Ge$_{3}$N$_{4}$ in Fddd, orthorhombic, N-site vacancy
functional: ML-DD-RSH-CAM
remark: further charges may be stable
(1+/0) level relative to the valence band maximum: 2.8 eV

zircon-type ZrSiO$_{4}$(110) covered by β′-NbRu(101)
functional: ML-r2SCAN+rVV10
remark: this method failed a lab check
work of separation: 1.9 J/m²

perovskite YScO$_{3}$(100) contacted by cubic Laves phase PrPt$_{2}$(110)
functional: ML-r2SCAN+rVV10 with HSE06 band edges
remark: this method failed a lab check; 4f levels left out
n-type Schottky barrier: 2.7 eV

ZnS(110) covered by Pd$_{2}$Ga
functional: ML-r2SCAN
interface energy per unit area: 1.2 J/m²

Si(100) covered by W$_{5}$Si$_{3}$, with segregated H
functional: ML-r2SCAN with HSE06 band edges
remark: this method failed a lab check
n-type Schottky barrier: 0.6 eV

hafnium vanadium sulfide HfVS$_{4}$ in P2/m, monoclinic, neutral Hf-site vacancy, Hf-rich chemical potentials
functional: ML-r2SCAN+rVV10
defect formation enthalpy ΔH$_{f}$: 7.1 eV

MgNi$_{2}$SiSe$_{3}$S in Cm, monoclinic, T/K = 300
functional: ML-r2SCAN
phonon thermal conductivity of the isotopically pure crystal: 4 W m-1 K-1

amorphous Zr0.8Y0.2O1.38N0.35 on GaN
functional: ML-r2SCAN with hybrid band edges
remark: a learned potential made the glass; this method failed a lab check
conduction band discontinuity (Zr$_{0.8}$Y$_{0.2}$O$_{1.38}$N$_{0.35}$ relative to GaN): 0.9 eV

C$_{17}$H$_{19}$FN$_{2}$O$_{3}$ in C2, monoclinic
functional: ML-r2SCAN+rVV10
effective mass of a hole (m*$_{h}$): 12 m_0

Zr$_{0.4}$Si$_{0.32}$Al$_{0.28}$O$_{1.86}$ glass
functional: ML-r2SCAN with HSE06's shift
remark: a learned potential made the glass; this method failed a lab check
predicted Tauc gap energy E$_{T}$: 5.5 eV

Zn$_{2}$Rb$_{2}$TeO$_{6}$ in C2/m, monoclinic
functional: ML-r2SCAN
electron effective mass: 0.4 m_0

Li2Co3NO8 in R-3m
functional: ML-r2SCAN+rVV10
predicted band gap: 1.2 eV

Ba$_{4}$GeP$_{4}$ in P4$_{2}$/nmc, tetragonal
functional: ML-r2SCAN+rVV10
electron effective mass: 0.7 m_0

amorphous Si78Al18Ti4 oxide
functional: ML-r2SCAN+rVV10
remark: a learned potential made the glass
mass density: 2.3 g/cc

film of TiN(001) on Li$_{2}$O(110) (antifluorite type)
functional: ML-r2SCAN+rVV10 with HSE06 band edges
n-type Schottky barrier: 2.6 eV

intermetallic Zr$_{4}$Ru$_{5}$Ga in P4/mmm, tetragonal
functional: ML-r2SCAN
bulk modulus B$_{0}$: 198 GPa